According to ML-r²SCAN, monoclinic HfO7Sb2 (space group C2/c) has a hole mass of 4 m_e.

At the ML-r²SCAN and r²SCAN+rVV10 level, monoclinic Ge3La2Na6Se3Te9 (space group C2/c) shows an electronic permittivity of 6.7.

At the ML-r²SCAN level, monoclinic Au9Cu3Si7Zn3 (space group P2/m) shows a predicted band gap of 0.0 eV.

According to ML-r²SCAN+rVV10, triclinic CHfO2Zr (space group P-1) (temperature: 300) has a mean lattice thermal conductivity with one isotope of each element at 300 K by the Boltzmann equation in r2SCAN of 13 W/(m K).

At the ML-r²SCAN level, amorphous Se46B24Co23Cr7 (remark: a learned potential made the glass) shows a formation energy of -0.2 eV/atom.

According to ML-r²SCAN, quasi-harmonic to first order, rhombohedral Mg12RhZn6 (space group R-3) has a mean linear thermal expansion at 300 K by r2SCAN of 19 10⁻⁶/K.

At the ML-r²SCAN+rVV10 level, rhombohedral Hf2Pt (space group R-3m) shows a shear modulus of 53 GPa.

At the ML-r²SCAN+rVV10 level, amorphous Si0.57Zr0.43O0.563N0.958 (remark: a learned potential made the glass) shows a density of 4.2 g/cm³.

According to ML-r²SCANh, tetragonal B2C2FeRh4Ti (space group I4/mmm) has a formation energy of -0.3 eV/atom.

According to ML-HSE06 + SOC, the InxGa1−xP (x = 0.5625)/In0.625Al0.125Ga0.25As heterojunction on a (001) ZnSe substrate (remark: this method failed a lab check) has a hole barrier from the first layer into the second of -0.6 eV.

At the ML-PBEsol+U level, cubic Cu2Mn3O8Zn (space group P4_332) shows an electronic permittivity of 14.

According to ML-r²SCAN, monoclinic Ge4Y5 (space group P2_1/c) has a bulk modulus of 72 GPa.